| Compound | Method | Rigid work of separation [J/m2] |
|---|---|---|
| monolayer SnO on Hf(0001) | ML-r2SCAN+rVV10 | 1.58 |
| single-layer GeS/Mg(0001) | ML-r2SCAN+rVV10 | 0.69 |